{"formula": "amorphous Sb18Ge16S40Te26", "xc": "ML-r2SCAN with HSE06's shift", "remark": "a learned potential made the glass; this method failed a lab check", "estimated Tauc gap energy ET [eV]": 1.20}
{"formula": "a-Al–Ge–O (26.4 at.% Al, 11.3 at.% Ge and 62.3 at.% O)", "xc": "ML-r2SCAN with HSE06's shift", "remark": "a learned potential made the glass; this method failed a lab check", "estimated Tauc gap energy ET [eV]": 4.68}
{"formula": "a-SbTeSeS (atomic ratio Sb:Te:Se:S = 12:25:42:21)", "xc": "ML-r2SCAN with HSE06's shift", "remark": "a learned potential made the glass; this method failed a lab check", "estimated Tauc gap energy ET [eV]": 0.96}
{"formula": "a-Ti–Zr–O (27.3 at.% Ti, 6 at.% Zr and 66.7 at.% O)", "xc": "ML-r2SCAN with HSE06's shift", "remark": "a learned potential made the glass; this method failed a lab check", "estimated Tauc gap energy ET [eV]": 4.05}
{"formula": "a-Al–La–Zr–O (31.8 at.% Al, 6.8 at.% La, 1.2 at.% Zr and 60.2 at.% O)", "xc": "ML-r2SCAN with HSE06's shift", "remark": "a learned potential made the glass; this method failed a lab check", "estimated Tauc gap energy ET [eV]": 6.11}
{"formula": "a-Si–Ca–O–N (30.1 at.% Si, 11.7 at.% Ca, 30.8 at.% O and 27.4 at.% N)", "xc": "ML-r2SCAN with HSE06's shift", "remark": "a learned potential made the glass; this method failed a lab check", "estimated Tauc gap energy ET [eV]": 5.13}
{"formula": "a-La–Al–O (20 at.% La, 20 at.% Al and 60 at.% O)", "xc": "ML-r2SCAN with HSE06's shift", "remark": "a learned potential made the glass; this method failed a lab check", "estimated Tauc gap energy ET [eV]": 5.63}
{"formula": "a-Ta–Bi–In–Mg–O (22.22 at.% Ta, 5.95 at.% Bi, 2.19 at.% In, 0.94 at.% Mg and 68.7 at.% O)", "xc": "ML-r2SCAN with HSE06's shift", "remark": "a learned potential made the glass; this method failed a lab check", "estimated Tauc gap energy ET [eV]": 4.38}
{"formula": "a-Si–Mg–O–N (27.3 at.% Si, 12.8 at.% Mg, 44.9 at.% O and 15 at.% N)", "xc": "ML-r2SCAN with HSE06's shift", "remark": "a learned potential made the glass; this method failed a lab check", "estimated Tauc gap energy ET [eV]": 5.48}
{"formula": "a-SnGeTe (atomic ratio Sn:Ge:Te = 15:10:75)", "xc": "ML-r2SCAN with HSE06's shift", "remark": "a learned potential made the glass; this method failed a lab check", "estimated Tauc gap energy ET [eV]": 0.34}
{"formula": "a-GeSbTeS (atomic ratio Ge:Sb:Te:S = 7:22:56:15)", "xc": "ML-r2SCAN with HSE06's shift", "remark": "a learned potential made the glass; this method failed a lab check", "estimated Tauc gap energy ET [eV]": 0.70}
{"formula": "a-Ge–Nb–Pb–Lu–O (15.6 at.% Ge, 8.3 at.% Nb, 5.9 at.% Pb, 4.9 at.% Lu and 65.3 at.% O)", "xc": "ML-r2SCAN with HSE06's shift", "remark": "a learned potential made the glass; this method failed a lab check", "estimated Tauc gap energy ET [eV]": 4.31}
{"formula": "a-Ta–Hf–Al–O (24.7 at.% Ta, 3.5 at.% Hf, 1.2 at.% Al and 70.6 at.% O)", "xc": "ML-r2SCAN with HSE06's shift", "remark": "a learned potential made the glass; this method failed a lab check", "estimated Tauc gap energy ET [eV]": 4.71}
{"formula": "a-Y–Sr–La–O (24.5 at.% Y, 15.1 at.% Sr, 3.4 at.% La and 57 at.% O)", "xc": "ML-r2SCAN with HSE06's shift", "remark": "a learned potential made the glass; this method failed a lab check", "estimated Tauc gap energy ET [eV]": 4.72}
{"formula": "a-Si–La–O (32.2 at.% Si, 1.3 at.% La and 66.4 at.% O)", "xc": "ML-r2SCAN with HSE06's shift", "remark": "a learned potential made the glass; this method failed a lab check", "estimated Tauc gap energy ET [eV]": 7.11}
{"formula": "a-La–Al–O–N (35.7 at.% La, 6.8 at.% Al, 44.8 at.% O and 12.6 at.% N)", "xc": "ML-r2SCAN with HSE06's shift", "remark": "a learned potential made the glass; this method failed a lab check", "estimated Tauc gap energy ET [eV]": 3.22}
{"formula": "a-TaGaSiS (atomic ratio Ta:Ga:Si:S = 42:10:10:38)", "xc": "ML-r2SCAN with HSE06's shift", "remark": "a learned potential made the glass; this method failed a lab check", "estimated Tauc gap energy ET [eV]": 2.40}
{"formula": "a-Y–Si–Zr–O (15.1 at.% Y, 13.3 at.% Si, 7.5 at.% Zr and 64.2 at.% O)", "xc": "ML-r2SCAN with HSE06's shift", "remark": "a learned potential made the glass; this method failed a lab check", "estimated Tauc gap energy ET [eV]": 5.67}
{"formula": "amorphous Ba82Sr18 oxide", "xc": "ML-r2SCAN with HSE06's shift", "remark": "a learned potential made the glass; this method failed a lab check", "estimated Tauc gap energy ET [eV]": 3.40}
{"formula": "a-SiAsSe (atomic ratio Si:As:Se = 52:24:24)", "xc": "ML-r2SCAN with HSE06's shift", "remark": "a learned potential made the glass; this method failed a lab check", "estimated Tauc gap energy ET [eV]": 1.50}
{"formula": "a-SiAsTeS (atomic ratio Si:As:Te:S = 17:19:54:10)", "xc": "ML-r2SCAN with HSE06's shift", "remark": "a learned potential made the glass; this method failed a lab check", "estimated Tauc gap energy ET [eV]": 0.92}
{"formula": "a-Si–Zr–B–O (15.1 at.% Si, 13.4 at.% Zr, 5.8 at.% B and 65.7 at.% O)", "xc": "ML-r2SCAN with HSE06's shift", "remark": "a learned potential made the glass; this method failed a lab check", "estimated Tauc gap energy ET [eV]": 5.66}
{"formula": "a-SiP (atomic ratio Si:P = 58:42)", "xc": "ML-r2SCAN with HSE06's shift", "remark": "a learned potential made the glass; this method failed a lab check", "estimated Tauc gap energy ET [eV]": 1.57}
{"formula": "a-Ge9Si", "xc": "ML-r2SCAN with HSE06's shift", "remark": "a learned potential made the glass; this method failed a lab check", "estimated Tauc gap energy ET [eV]": 0.58}